Learned estimates of DFT results for known or invented materials (not calculations).

[ML-r²SCAN] MgO5Zn4 [I4/m], neutral magnesium monovacancy, Mg-rich: formation energy = 7.81 eV